Estimated by a model fitted to DFT

ML-predicted r²SCAN+rVV10 gives Pnma PtSi(011) on P42/mnm ZnF2(101) (remark: this method failed a lab check: work of separation) a W_sep of 1.12 J/m^2.
ML-predicted r²SCAN+rVV10 gives tetragonal BaTe3(100) on a tetragonal AgAlSe2(110) substrate a W_sep of 0.42 J/m^2.
ML-predicted r²SCAN+rVV10 predicts that tetragonal Fe2B(001) on an orthorhombic Ca2Sn(001) substrate (remark: this method failed a lab check: work of separation) has a W_sep of 1.96 J/m^2.
ML-predicted r²SCAN+rVV10 gives tetragonal Ti3Ge(110) on a C15 MgCu2(111) substrate a W_sep of 2.95 J/m^2.